Inset: Ho₂Sn₄N₆C; ML-estimated bulk modulus = 67 GPa. Inset: Ni₀.₅₄Mn₀.₄₆Cr₂O₄ (#227); ML-estimated bulk modulus = 190 GPa. Inset: GdPbW3BrO11; ML-estimated bulk modulus = 90 GPa. Inset: LaHS₂; ML-estimated bulk modulus = 46 GPa. Inset: LiO12; ML-estimated bulk modulus = 6.2 GPa.